Properties predicted by machine learning for known or invented materials (not calculations):

With ML-r2SCAN, we obtain for the (10-2) facet of BaTa7FeBi2O23 [No. 4] (from the bulk band edges) an ionization potential of 7.15 eV.
With ML-HSE06, we obtain for the (011) facet of BaCuScSe3 [No. 63] (from the bulk band edges) an ionization potential of 5.47 eV.
Calculations on the (111) facet of CdCu3O4 [No. 223] (from the bulk band edges) with ML-r2SCAN yield an ionization potential of 5.18 eV.
Calculations on the (01-1) facet of Ra(AsF6)F [No. 2] (from the bulk band edges) with ML-r2SCAN yield an ionization potential of 8.96 eV.
Calculations on the (101) facet of BaMn2As2 (barium manganese arsenide) [No. 139] (from the bulk band edges) with ML-HSE06 yield an ionization potential of 4.53 eV.
Calculations on the (001) facet of ordered MgTe0.5Se0.5 [No. 59] (from the bulk band edges) with ML-r²SCAN+rVV10 yield an ionization potential of 5.18 eV.
With ML-HSE06, we obtain for the (0001) facet of NaScS2 [No. 166] (from the bulk band edges) an ionization potential of 3.16 eV.
With ML-r²SCAN+rVV10, we obtain for the (111) facet of CsHgSbS3 [No. 15] (from the bulk band edges) an ionization potential of 4.80 eV.
With ML-HSE06, we obtain for the (100) facet of AgSbF6 (silver(I) hexafluoroantimonate) [No. 225] (from the bulk band edges) an ionization potential of 8.93 eV.
With ML-r²SCAN+U, we obtain for the (110) facet of Ca2Sn3O8 [No. 12] (from the bulk band edges) an ionization potential of 6.94 eV.
Calculations on the (10-1) surface of C17H16N2S [P-1] (from the bulk band edges) with ML-HSE06 yield an ionization potential of 5.48 eV.
With ML-HSE06, we obtain for the (210) facet of SrO (strontium monoxide) [No. 225] (from the bulk band edges) an ionization potential of 4.55 eV.
With ML-HSE06, we obtain for the (2-21) facet of C12H16O7 [No. 2] (from the bulk band edges) an ionization potential of 6.58 eV.
Calculations on the (10-10) facet of La3CuTiS7 [No. 173] (from the bulk band edges) with ML-HSE06 yield an ionization potential of 5.76 eV.
Calculations on the (010) surface of K6Sr2Be3Sn4GeSe16 [Cm] (from the bulk band edges) with ML-HSE06 yield an ionization potential of 4.99 eV.
With ML-HSE06, we obtain for the (110) facet of FeOF (iron(III) oxyfluoride) [No. 55] (from the bulk band edges) an ionization potential of 8.74 eV.
With ML-r2SCAN, we obtain for the (001) facet of K2ZnV2O7 [No. 113] (from the bulk band edges) an ionization potential of 4.56 eV.
Calculations on the (100) facet of NiSc2S4 [No. 12] (from the bulk band edges) with ML-HSE06 yield an ionization potential of 6.42 eV.
Calculations on the (100) facet of CsCrV2O7 [No. 14] (from the bulk band edges) with ML-r²SCAN+U yield an ionization potential of 4.32 eV.
With ML-HSE06, we obtain for the (101) facet of SnSe (stannous selenide) [No. 92] (from the bulk band edges) an ionization potential of 4.95 eV.
With ML-r²SCAN+U, we obtain for the (11-24) facet of SrCoGeF6 [No. 163] (from the bulk band edges) an ionization potential of 6.26 eV.
With ML-HSE06, we obtain for the (031) facet of SrF2·H2O [No. 62] (from the bulk band edges) an ionization potential of 8.71 eV.
With ML-r²SCAN+rVV10, we obtain for the (100) facet of Mn4GeSe5 [No. 79] (from the bulk band edges) an ionization potential of 4.73 eV.
With ML-HSE06, we obtain for the (001) facet of Gd4Lu6Si10O35 [No. 4] (from the bulk band edges) an ionization potential of 7.71 eV.